Neural-network predictions for known or invented materials:

Crystal; Space group; System; Functional; Ionization energy [eV]
C13H7ClF3NO2S; P-1; (10-1) surface, from the bulk band edges; ML-HSE06; 6.30